A machine-learned model estimated all of the following values to approximate the stated functional; they are not calculations or measurements. Some random noise has been added.

Within surrogate HSE06, the interstitial trapping energy (energy before capture minus energy after, neutral charge states throughout) for Si-I containing one Au atom in an interstitial position attached to a complex of one vacancy and two Se on adjoining lattice sites comes to 4.01 eV.
For the incremental interstitial binding energy of the complex formed when the Au_i defect joins a cluster of four Zn substituted next to a vacancy in Ge (remark: all defects neutral), surrogate HSE06 yields about 3.7 eV.
For the defect in diamond-cubic Ge (Fd-3m) made by adding an extra Mn atom between lattice sites to the vacancy-dopant cluster Si4V, surrogate HSE06 gives the incremental binding energy (separate cluster and interstitial minus the combined complex, all neutral) as 4.3 eV.
When the (Pt_{i} + Br_{Ge}) complex in zinc-blende SiGe (long-range-ordered alloy) is treated with surrogate HSE06, the binding energy Eb (neutral defects, energy released on pairing) is 2.48 eV.
At the surrogate HSE06 level, the pair binding energy (positive means attraction) for neutral pair from neutral constituents for Sn on a lattice site paired with a Ru interstitial defect in α-germanium is about 0.4 eV.
We report the surrogate r2SCAN segregation energy (energy change on moving the dopant from inside the semiconductor to its most stable interface site) for an interface between Nb (bcc) and Si(100) containing one Te atom in place of a host Si atom (remark: an idealized interface) as -1.7 eV.
